Estimates, from a fitted model

For each compound: ML-estimated band gap [eV]; ML-estimated volume per atom [Å³ per atom]
Y₀.₉₉Gd₀.₀₁Bi₂ClO₄: 2.47 16.50
YSeCdO: 2.29 19.54
Lu₀.₃Er₀.₇VO₄ (I4₁/amd, #141): 3.66 13.08
Ge0.18Sn0.82Te: 0.31 31.0
Fe3WSe6: 0.75 19.85
Cd₄Al₅CsTe₁₂: 2.24 32.9
Ga₄CdAs₄S: 1.43 23.1
Te₀.₀₅S₀.₉₅: 2.40 26.1
AsH₉CuC₃Cl₂: 3.24 11.87
Bi₀.₀₂Sb₁.₉₈Se₃ (Pnma, #62): 1.11 27.2
Y₂FeGaO₅.₄Br₀.₆: 2.12 13.26
Rb₁.₅₄Ti₇.₃₅Cu₀.₆₅O₁₆: 2.41 12.48
NiS₀.₉₉Se₀.₀₁: 0.22 13.88
NaLiBaSe2: 3.23 25.9
Ba2TaCoO6: 2.09 13.16
In₀.₅₃₉P₀.₁₅As₂.₈₅Te₄: 0.69 27.9